Estimates, from a fitted model

For each compound: ML-estimated band gap E_g [electron-volts]; ML-estimated formation enthalpy [eV per atom]; ML-estimated fusion temperature [K]; ML-estimated bulk modulus [GPa]; ML-estimated atomic volume Ω [Å³]
Hg₃SbSe₄I is 2.0 -0.27 810 24.9 29.1
BiGaZnO₄ is 2.7 -1.7 1400 89 13.39
TbCdB5O10 is 5.4 -2.8 1400 154 9.67
Ba₃Eu₆Cd₃GaAs₉ is 0.70 -1.1 1500 44.7 28.2
Cs2SnI5Cl (Fm-3m) is 1.5 -1.2 720 10.4 42.2
ZnH₈P₂O₉.₉₉Se₀.₀₁ is 6.5 -1.6 620 36.2 9.30
BaHfTe3 is 0.47 -1.4 1600 43.3 33.3
Sr2V4Mo2H2O17 is 2.3 -2.4 1300 49.1 13.18
Bi₂Zn₀.₉₉Mg₀.₀₁O₄ is 2.6 -1.4 1100 58 15.49
BeMoO₄ (P2/c, monoclinic) is 3.4 -2.3 1200 92 11.28
Li0.54Ag0.46AlSe2 (Pna21) is 3.2 -1.0 1200 49.3 23.5
Cd₀.₂₅Zn₀.₇₅As₂ is 1.0 -0.19 980 53 23.7
Tl₁.₄Rb₀.₆Ge₂O₅ is 3.6 -1.7 1100 43.5 17.26
Ga₀.₉₅Fe₁.₀₅O₃ is 2.2 -2.0 1700 207 10.30
Bi₁.₄₅Sb₀.₅₅Te₃ is 0.15 -0.15 860 37.2 33.2
Zn₀.₈₁Hg₀.₁₉Se is 1.6 -0.72 1500 61 23.7
Bi0.99Nb0.01O2 is 2.1 -1.1 1300 84 14.22
TiInSe2 is 0.48 -0.9 1300 45.8 22.9
Ca3Bi2TeO9 is 2.9 -2.2 1600 103 14.15
ScAlCd₂S₅ is 2.8 -1.3 1400 62 21.7
MgTi₂(AsO₅)₂ is 3.2 -2.4 1400 103 12.02
ZrSeO is 2.3 -2.7 2000 125 16.79
RbSnAsS₄.₉O₀.₁ is 2.2 -0.62 800 18.5 27.1
Mg₀.₉₇Ba₀.₀₃GeN₂ is 4.1 -0.78 1900 159 11.95